ML-r²SCAN+rVV10 gives the (100) surface of C12H8FN2O2V (P-1) an IP of 5.62 eV. ML-r²SCAN+rVV10 with HSE06 band edges gives Cu(111) on Ga2O3(0001) (corundum structure) an electron injection barrier of 1.96 eV. ML-DFT (r2SCAN) gives orthorhombic NaGdTiO4(100) surface (Pbcm, #57) an IP of 4.98 eV. ML-DFT (r2SCAN) predicts that the RuZn3/cadmium telluride (110) interface has an interfacial energy σ of 0.84 J/m². ML-HSE06+SOC predicts that the indium antimonide–Al0.6875Ga0.3125As0.5Sb0.5 heterointerface (substrate: InP(001)) (remark: this method failed a lab check) has a conduction band discontinuity ΔEc (positive if higher in Al0.6875Ga0.3125As0.5Sb0.5) of 0.63 eV. ML-DFT (r2SCAN) predicts that amorphous Co45Hf40B15 oxynitride with 16% N (remark: a learned potential made the glass) has a static k value of 15.8. ML-r²SCAN+U predicts that rhombohedral Sc2AlLaO6 (R3, #146) (remark: without LO-TO splitting) has an ω_max(Γ) of 704 cm^-1. ML-DD-r²SCANH with spin-orbit coupling predicts that Bi3GaO6 (Cmc21) has an estimated energy band gap of 3.74 eV. ML-DFT (r2SCAN) predicts that cubic SrIn12(310) surface (Fm-3c, #226) has a γ_surf of 0.42 J/m². ML-DFT (r2SCAN) gives cubic YZr2Sn(111) surface (Fm-3m, #225) a WF of 3.21 eV. ML-hybrid DFT (HSE06) gives YAu3O6 (P-3) an estimated energy band gap of 3.07 eV. ML-DFT (r2SCAN) predicts that triclinic CuGe12Si16P3 (P1, #1) has a high-frequency dielectric constant ε∞ of 15.1. ML-r²SCAN+rVV10 predicts that a-S-Bi-Si (29 at.% Bi and 27 at.% Si, balance S) (remark: a learned potential made the glass) has a formation energy per atom of -0.36 eV/atom. ML-DFT (r2SCAN) gives Mg4Pt3Ga (P4/mmm) a shear modulus μ of 39.2 GPa. ML-r²SCAN+rVV10 with HSE06 band edges predicts that N(S) in triclinic Nb2S9 (P-1, #2) (Δμ at the growth limit of lowest defect ΔHf) (remark: further charges may be stable) has a formation energy with the Fermi level at midgap of 2.33 eV. ML-r²SCAN+rVV10 predicts that triclinic C5H8N6Ge (P-1, #2) has a conduction-band effective mass of 4.5 m_e. ML-r²SCAN+rVV10 gives AlTe (P-6m2) an effective hole mass of 0.41 m_e. ML-r²SCAN with HSE06 band edges gives the V3Rh/indium phosphide (001) interface (remark: this method failed a lab check) an electron injection barrier of 0.41 eV. ML-hybrid DFT (HSE06) gives trigonal Ca2Pr2CuNi10O19 (P3m1, #156) (remark: 4f levels left out) an estimated energy band gap of 0.04 eV. ML-r²SCAN on a learned potential's paths predicts that Li vacancy (V(Li)) diffusion in rhombohedral Li4TaNb3O12 (R3, #146) (ion charge: 1, path: the easiest) has a migration barrier of 1.26 eV. ML-r²SCAN+rVV10 predicts that a-S-B (38 at.% B, balance S) (remark: a learned potential made the glass) has a formation energy per atom of -0.52 eV/atom. ML-r²SCAN+U predicts that orthorhombic Bi2TiWO8(120) surface (P2221, #17) has a γ_surf of 0.69 J/m². ML-r²SCAN+rVV10 with HSE06 band edges gives a film of tantalum disulfide (0001) [P63/mmc] on aluminum phosphide (10-10) [P63mc] (remark: this method failed a lab check) an electron injection barrier of 1.44 eV. ML-DFT (r2SCAN) gives orthorhombic Sr6Ti6Re2Ag7Rh3(100) surface (Cmmm, #65) a γ_surf of 0.72 J/m². ML-RPBE predicts that tetragonal LaYCuZn(100) surface (P4mm, #99) has a RPBE adsorption energy of CO of -1.77 eV. ML-DFT (r2SCAN) gives the rhenium/3C-SiC(001) interface an interfacial energy σ of 2.19 J/m². ML-HSE06+SOC predicts that In0.125Ga0.875As/Hg0.125Mg0.875S0.9375Te0.0625 on GaAs(110) (remark: this method failed a lab check) has a valence band discontinuity ΔEv (positive if higher in In0.125Ga0.875As) of 1.67 eV. ML-DFT (r2SCAN) gives orthorhombic InCrSe3 (Pnma, #62) (remark: without LO-TO splitting) an ω_max(Γ) of 275 cm^-1. ML-DFT (r2SCAN) predicts that monoclinic Ca5N2S2 (C2/m, #12) (300 K) has a phonon thermal conductivity of the isotopically pure crystal of 3.8 W/(m·K). ML-r²SCAN+rVV10 gives triclinic TiFe3Hg3As2S12 (P1, #1) a conduction-band effective mass of 2.35 m_e. ML-hybrid DFT (HSE06) predicts that NiTiTeO6 (P-31c) has a high-frequency dielectric constant ε∞ of 4.38. ML-r²SCAN+rVV10 predicts that trigonal RbY5MoSe10 (P31m, #157) has a conduction-band effective mass of 2.20 m_e.